Properties predicted by machine learning (not calculations).

Crystal	Symmetry	System	Theory	Remark	Result
interface of GaSb with Al0.6875Ga0.3125As0.25Sb0.75, pseudomorphic on InP(001)	-	-	ML-HSE06 + SOC	this method failed a lab check	electron barrier from the first layer into the second 0.0 eV
amorphous Sn49Na32Al19 oxide	-	-	ML-r²SCAN+rVV10	a learned potential made the glass	formation energy -2.1 eV/atom
Zr3Ga5Ge2Au5O20	Cm, #8	(001) slab	ML-r2SCAN	-	adsorption energy of H by r2SCAN -0.4 eV
Y4Hf3SiO14	R-3m	-	ML-r2SCAN	-	hole mass 1.6 m_e
ZrOs2/ZnO(10-10) Schottky junction	-	-	ML-r²SCAN with HSE06 band edges	this method failed a lab check	electron barrier -0.2 eV
AlAs/InP on InP(001)	-	-	ML-HSE06 + SOC	this method failed a lab check	electron barrier from the first layer into the second -0.3 eV
a-HfSiO4 covered by Ta3W	-	-	ML-r2SCAN	a learned potential made the glass; this method failed a lab check	effective work function 4.2 eV
a-Al2O3–ZnO (48.1 mol% Al2O3, 51.9 mol% ZnO)	-	-	ML-r²SCAN+rVV10	a learned potential made the glass	formation energy -2.7 eV/atom
solid solution of nickel in tantalum at a temperature of 450 K	-	-	ML-r2SCAN	-	free energy of segregation to grain boundaries -1.3 eV
SrMn2Os2	I4/mmm, #139	-	ML-r2SCAN	-	plasma energy in r2SCAN 2.8 eV
hexagonal NbSe2(0001) grown on cubic BaZrO3(100)	-	-	ML-r²SCAN+rVV10	this method failed a lab check	work of separation 0.5 J/m²
Ge15H12Br2O	P21, #4	-	ML-r²SCAN+rVV10	-	predicted band gap 1.4 eV
P41212 SiO2(001) on Pa-3 RuS2(100)	-	-	ML-r²SCAN+rVV10 with HSE06 band edges	-	valence offset (film less substrate) -2.6 eV
Sc2Pd	Pnma, #62	-	ML-PBEsol + SOC	-	phonon-limited resistivity at 300 K 129 μΩ cm
rhombohedral RbHoS2(0001) grown on trigonal MgAl2C2(0001)	-	-	ML-r²SCAN+rVV10	this method failed a lab check	work of separation 0.1 J/m²
Li2HfS3	C2/m	-	ML-r²SCAN+rVV10, quasi-harmonic to first order	-	mean linear thermal expansion at 300 K by r2SCAN 22 10⁻⁶/K
La3Al7Si16	P-43n	(210) surface	ML-r2SCAN	-	surface energy 1.0 J/m2
ZnTi(PO4)2	C2/m	-	ML-r²SCAN+U	-	energy of formation -2.6 eV/atom
Sn3SbF9	Pbcm, #57	-	ML-r2SCAN	-	predicted band gap 4.1 eV
P-62m TaN(10-10) on F-43m BAs(111)B	-	-	ML-r²SCAN+rVV10 with HSE06 band edges	this method failed a lab check	electron barrier 1.4 eV
YCuSi	P63/mmc, #194	single Cu ↔ Y site swap, charge: 0	ML-r2SCAN	-	energy to exchange two nearby atoms 4.5 eV
divanadium nitride (V2N)	Pbcn, #60	-	ML-r2SCAN	-	plasma frequency 3.4 eV
a-Ge14Si7Sb32S47 (at.%)	-	-	an ML model of a learned potential	-	density 3.8 g/cm³
Mg4Sc3Nb5S16	R-3m, #166	-	ML-r2SCAN	-	bulk modulus 81 GPa
1L SnSe2/Pb(111) interface	-	-	ML-r²SCAN+rVV10	-	unrelaxed work of separation 0.6 J/m²
ZnMoO3F2	P21/m, #11	-	ML-HSE06	-	predicted band gap 4.6 eV
palladium (Pd)	-	dilute Te dopant	ML-r2SCAN	-	heat of solution from its element -0.8 eV
a-Si0.49Al0.47Y0.04O1.57N0.12	-	-	an ML model of a learned potential	-	density 2.7 g/cm³
monoclinic AlGa3N4(010) [wurtzite (11-20)] covered by D03 LaMg3(111)	-	-	ML-r²SCAN+rVV10 with HSE06 band edges	this method failed a lab check	electron barrier 1.4 eV
CuZnGaS3	Cm, #8	copper vacancy defect	ML-DD-RSH-CAM	further charges may be stable	transition level above valence band (0/-1) 0.3 eV
BaRhO2Cl	Cmcm, #63	vanadium-for-rhodium substitution	ML-r²SCAN with HSE06 band edges	further charges may be stable	transition level above valence band (+1/0) 1.6 eV
RbAcTe2	I4/mcm, #140	temperature: 300	ML-r²SCAN+rVV10	-	mean lattice thermal conductivity with one isotope of each element at 300 K by the Boltzmann equation in r2SCAN 1.5 W/(m K)